Estimates for ideal, clean interfaces

{"formula": "CuZn(110) bonded to PtCoO2(01−12)", "xc": "ML-estimated r2SCAN+rVV10", "remark": "this method has passed no lab check, and failed one on pairs that react", "work of separation [J/m²]": 2.33}
{"formula": "R-3c GaBO3(10-11)/R-3m B(10-11) stack", "xc": "ML-estimated r2SCAN+rVV10", "work of separation [J/m²]": 2.12}
{"formula": "Au(111) bonded to CaMoO4(112)", "xc": "ML-estimated r2SCAN+rVV10", "remark": "this method failed a lab check: a work of adhesion's change between two substrates", "work of separation [J/m²]": 0.45}
{"formula": "I4/mcm Mo5Si3(101) on P6/mmm BaAg5(11-21)", "xc": "ML-estimated r2SCAN+rVV10", "work of separation [J/m²]": 2.54}
{"formula": "Fm-3m Ca(100)/F-43m BeSe(100) stack", "xc": "ML-estimated r2SCAN+rVV10", "remark": "this method failed a lab check: work of separation", "work of separation [J/m²]": 1.32}
{"formula": "Fd-3m LaMg2(110)/Imma Zn2SnO4(010) [spinel (110)] stack", "xc": "ML-estimated r2SCAN+rVV10", "remark": "this method failed a lab check: work of separation", "work of separation [J/m²]": 4.5}
{"formula": "F-43m GaN(110)/R-3m TlSbTe2(0001) stack", "xc": "ML-estimated r2SCAN+rVV10", "work of separation [J/m²]": 0.55}
{"formula": "Pnma Co2Si(001)/P4_2/mnm SnO2(101) stack", "xc": "ML-estimated r2SCAN+rVV10", "remark": "this method failed a lab check: work of separation", "work of separation [J/m²]": 2.29}
{"formula": "I4/m Nb5Te4(100)/P-43m Cu3VS4(110) stack", "xc": "ML-estimated r2SCAN+rVV10", "remark": "this method failed a lab check: work of separation", "work of separation [J/m²]": 0.59}
{"formula": "Pnma Co2Si(001) on Fm-3m ScSe(100)", "xc": "ML-estimated r2SCAN+rVV10", "work of separation [J/m²]": 2.08}
{"formula": "C2/c Cu6Sn5(100)/Pm-3m ScPt(110) stack", "xc": "ML-estimated r2SCAN+rVV10", "work of separation [J/m²]": 2.08}
{"formula": "Pbcn Mo2C(111)/Cmc2_1 Rb2S3(110) stack", "xc": "ML-estimated r2SCAN+rVV10", "remark": "this method failed a lab check: work of separation", "work of separation [J/m²]": 1.57}
{"formula": "P41212 Ti5Si4(001) on I4/m Nb4N5(100)", "xc": "ML-estimated r2SCAN+rVV10", "work of separation [J/m²]": 2.98}
{"formula": "Pm-3m NiAl(110)/I4/mmm ZrH2(112) stack", "xc": "ML-estimated r2SCAN+rVV10", "work of separation [J/m²]": 2.36}
{"formula": "Cmc2_1 Ca3Ti2O7(110)/Cmc2_1 Si2N2O(110) stack", "xc": "ML-estimated r2SCAN+rVV10", "work of separation [J/m²]": 2.37}
{"formula": "I4/mmm ZrAl3(001)/P2_1/c MoO2(010) stack", "xc": "ML-estimated r2SCAN+rVV10", "work of separation [J/m²]": 2.54}